{"formula": "CeZn3Cu3Ni4Au", "sg": "P6/mmm", "xc": "ML-DFT-r2SCAN", "interband ε2 (1 eV)": 43.2}
{"formula": "Sr3Ag", "sg": "P4/mmm", "xc": "ML-DFT-r2SCAN", "interband ε2 (1 eV)": 20.0}
{"formula": "Al₂Zn₃Ga₆Ag₆Sb₃", "sg": "P4/mmm", "xc": "ML-DFT-r2SCAN", "interband ε2 (1 eV)": 68}
{"formula": "Gd₂OsAg", "sg": "P4/mmm", "xc": "ML-DFT-r2SCAN", "interband ε2 (1 eV)": 28.4}
{"formula": "Sr₆Ge₂BS", "sg": "Fm-3m", "xc": "ML-r2SCAN+rVV10", "interband ε2 (1 eV)": 4.14}
{"formula": "CaTi₂", "sg": "P-3m1", "xc": "ML-DFT-r2SCAN", "interband ε2 (1 eV)": 35.4}
{"formula": "Ti2Al7Ag4W4", "sg": "P4/mmm", "xc": "ML-DFT-r2SCAN", "interband ε2 (1 eV)": 33.3}
{"formula": "La₉ZnCd₃N", "sg": "I4/m", "xc": "ML-DFT-r2SCAN", "interband ε2 (1 eV)": 39.8}
{"formula": "Sc₂Ru₅InSi₂", "sg": "P4/mbm", "xc": "ML-DFT-r2SCAN", "interband ε2 (1 eV)": 18.8}
{"formula": "BaAg₂GeSb₂", "sg": "P-3m1", "xc": "ML-r2SCAN+rVV10", "interband ε2 (1 eV)": 27.2}
{"formula": "Hf₂Ni₃CoSi₄", "sg": "P3c1", "xc": "ML-DFT-r2SCAN", "interband ε2 (1 eV)": 27.9}
{"formula": "HfZrTl2Se4", "sg": "P-3m1", "xc": "ML-r2SCAN+rVV10", "interband ε2 (1 eV)": 5.7}
{"formula": "Sc₅TiFe₆", "sg": "P-3m1", "xc": "ML-DFT-r2SCAN", "interband ε2 (1 eV)": 20.9}
{"formula": "BaAgSi", "sg": "Immm", "xc": "ML-DFT-r2SCAN", "interband ε2 (1 eV)": 20.2}
{"formula": "La₄Mg₃Ga", "sg": "R-3m", "xc": "ML-DFT-r2SCAN", "interband ε2 (1 eV)": 31.9}
{"formula": "CaCo₄Ti", "sg": "F-43m", "xc": "ML-DFT-r2SCAN", "interband ε2 (1 eV)": 46.8}
{"formula": "CaMg₃Si₇", "sg": "R-3c", "xc": "ML-DFT-r2SCAN", "interband ε2 (1 eV)": 10.3}
{"formula": "Sb₂NiAg", "sg": "P2₁/m", "xc": "ML-DFT-r2SCAN", "interband ε2 (1 eV)": 39.4}
{"formula": "Rh₇Sn", "sg": "I4/mmm", "xc": "ML-DFT-r2SCAN", "interband ε2 (1 eV)": 77}
{"formula": "ZrAlIn₄Ir₁₂", "sg": "R-3m", "xc": "ML-DFT-r2SCAN", "interband ε2 (1 eV)": 48.2}
{"formula": "LaSc2Ir2", "sg": "I4/mmm", "xc": "ML-DFT-r2SCAN", "interband ε2 (1 eV)": 27.2}
{"formula": "YFeH4", "sg": "Cmcm", "xc": "ML-r2SCAN+rVV10", "interband ε2 (1 eV)": 8.4}
{"formula": "LaAlCu6", "sg": "P4/mmm", "xc": "ML-DFT-r2SCAN", "interband ε2 (1 eV)": 43.1}
{"formula": "Cr₂ZrMg", "sg": "Immm", "xc": "ML-DFT-r2SCAN", "interband ε2 (1 eV)": 29.6}
{"formula": "Ga₃Fe₁₈Si₃Ni₁₃", "sg": "P4/mmm", "xc": "ML-DFT-r2SCAN", "interband ε2 (1 eV)": 29.3}
{"formula": "TiFe₃Ga₂C₂", "sg": "P3m1", "xc": "ML-DFT-r2SCAN", "interband ε2 (1 eV)": 29.6}
{"formula": "CaRh₂Au", "sg": "R-3m", "xc": "ML-DFT-r2SCAN", "interband ε2 (1 eV)": 52.2}
{"formula": "MgZnSn", "sg": "P3m1", "xc": "ML-DFT-r2SCAN", "interband ε2 (1 eV)": 13.1}
{"formula": "BaCuSi", "sg": "P2₁3", "xc": "ML-DFT-r2SCAN", "interband ε2 (1 eV)": 17.2}
{"formula": "Ti₂Ir₆B", "sg": "Fm-3m", "xc": "ML-DFT-r2SCAN", "interband ε2 (1 eV)": 23.9}
{"formula": "Cu2Au3Ge2", "sg": "C2/m", "xc": "ML-DFT-r2SCAN", "interband ε2 (1 eV)": 48.1}
{"formula": "V₄ZnSnC₂", "sg": "P-6m2", "xc": "ML-DFT-r2SCAN", "interband ε2 (1 eV)": 40.8}